Properties predicted by machine learning.

ML-r²SCAN run on amorphous Al58La23Si19 oxide (remark: a learned potential made the glass) finished: predicted electronic band gap taking tail states into account = 4.27 eV
ML-r²SCAN with HSE06 band edges run on La₂ZnNiSnTeO₁₀ (space group P312), Co(Ni), at the allowed chemical potentials that minimize its formation energy (remark: further charges may be stable) finished: defect formation enthalpy with the Fermi energy at midgap = 0.33 eV
ML-r²SCAN+rVV10 run on amorphous Ag61Hf39 oxide (remark: a learned potential made the glass) finished: density = 8.81 g/cm³
ML-r²SCAN+rVV10 run on Mg₂Zn₃Se₅ (1110) (space group I4̄m2) finished: E_surf = 0.60 J m-2